Neither calculated nor measured, every value below is a machine-learned model's estimate of what the named method would find. Some random noise has been added.

Within surrogate r2SCAN meta-GGA, the dopant segregation energy (best interface site relative to the semiconductor interior, negative if the interface is preferred) for Se on the Ge sublattice at the Ge(001) face beneath a layer of Pt2Ge (remark: an idealized interface) comes to about -1.6 eV.
For a system consisting of Bi substituting for Si at the boundary between Si(110) and a film of Nb3Rh (remark: an idealized interface), the surrogate r2SCAN meta-GGA segregation energy (final minus initial energy as the dopant leaves the semiconductor interior for the best interface site) is about -1.2 eV.
The surrogate r2SCAN meta-GGA prediction for the interface segregation energy (referenced to the dopant inside the semiconductor, negative if the best interface site attracts it) of one Mo atom in an interstitial position placed at the ZrSi-on-Si(110) interface (remark: an idealized interface) is -2.6 eV.
Method: surrogate r2SCAN meta-GGA; property: segregation energy (energy change on moving the dopant from inside the semiconductor to its most stable interface site); structure: the P_Si substitutional defect at the interface of Lu (hcp) on Si(001) (remark: an idealized interface); value: -0.9 eV.
In surrogate r2SCAN meta-GGA, the best-site segregation energy (interface minus semiconductor interior) associated with interstitial Cl at an interface site in the V3Ir (relaxed from COD 1523683)/Si(001) stack (remark: an idealized interface) is -3.6 eV.
The table lists the surrogate r2SCAN meta-GGA segregation energy (negative when the best interface site is more stable than a site inside the semiconductor) for interstitial Ru at the boundary between SiGe(110) and a film of VCoSi (remark: an idealized interface) as about -2.4 eV.
Surrogate r2SCAN meta-GGA segregation energy per dopant atom for substitutional Mg at the plane of contact between Ag and Ge(001) (remark: an idealized interface): -1.7 eV.
What does surrogate r2SCAN meta-GGA give for the bulk-to-interface segregation energy of one Pd atom in an interstitial position sitting between the Pb (fcc) film and the Si(001) surface (remark: an idealized interface)? -1.4 eV.
The segregation energy per atom (most stable interface position minus a position inside the semiconductor) for the Na_i defect at the junction of Er3Si5 and Ge(001) (remark: an idealized interface), according to surrogate r2SCAN meta-GGA, is -0.8 eV.
Going by surrogate r2SCAN meta-GGA, the best-site segregation energy (interface minus semiconductor interior) for Al at a site normally held by Si at the Si(001) face beneath a layer of Zr3Ga2 (remark: an idealized interface) should be -1.25 eV.
With surrogate r2SCAN meta-GGA, the dopant segregation energy (positive if the dopant prefers the semiconductor interior to every interface site) for an interstitial N atom at the Ga/Si(111) interface (remark: an idealized interface) is about -1.0 eV.
Going by surrogate r2SCAN meta-GGA, the segregation energy (energy change on moving the dopant from inside the semiconductor to its most stable interface site) for the amorphous Ga2O3/Si(001) heterointerface hosting an extra Zn atom between lattice sites (remark: an idealized interface; a learned potential made the glass) should be about -1.3 eV.
For Al on the Si sublattice at the interface that Si(001) forms with RhGe (remark: an idealized interface), the surrogate r2SCAN meta-GGA bulk-to-interface transfer energy (dopant energy at the best interface site minus that in the semiconductor) is about -1.49 eV.
This section concerns one Zn atom in place of a host Si atom in the interfacial region of Y2Au/Si(001) (remark: an idealized interface), whose bulk-to-interface transfer energy (dopant energy at the best interface site minus that in the semiconductor) in surrogate r2SCAN meta-GGA is -2.20 eV.
The surrogate r2SCAN meta-GGA segregation energy for interstitial Zn sitting between the NiSi film and the Ge(110) surface (remark: an idealized interface) is -2.22 eV.
The segregation energy for P substituting for Ge at the interface of YSi on Ge(110) (remark: an idealized interface), according to surrogate r2SCAN meta-GGA, is about -1.4 eV.
